Estimated by a model fitted to DFT

estimated r2SCAN+rVV10 predicts that a P4₃2₁2 ZnP₂ (001)/P3̄m1 La₂O₃ (0001) junction has a work of separation of 0.79 J/m².
estimated r2SCAN+rVV10 gives a Pa3̄ RuTe₂ (110)/P6̄2m NaO (101̄0) junction a work of separation of 1.1 J/m².
estimated r2SCAN+rVV10 gives Rh (001)/ZrC (001) (rock salt type) (remark: this method has passed no lab check, and failed one on pairs that react) a work of separation of 3.72 J/m².
estimated r2SCAN+rVV10 gives Cd (0001)/O-terminated PdCoO₂ (0001) (delafossite type) (remark: this method has passed no lab check, and failed one on pairs that react) a work of separation of 2.5 J/m².
estimated r2SCAN+rVV10 predicts that a Fm3̄m ScSe (100)/P4̄m2 AlGaAs₂ (112) [zincblende (110)] junction (remark: this method failed a lab check: work of separation) has a work of separation of 0.86 J/m².
estimated r2SCAN+rVV10 predicts that I4/mcm Ta5Si3(101) on P63/mmc K3P(10-10) (remark: this method failed a lab check: work of separation) has a work of separation of 1.33 J/m².
estimated r2SCAN+rVV10 gives a Pnma Co₂Si (001)/Pm3̄m HoHg (100) junction a work of separation of 3.62 J/m².
estimated r2SCAN+rVV10 gives a P6₃/mmc TiSe (101̄0)/C2 Ni₅Ge₃ (110) junction a work of separation of 1.73 J/m².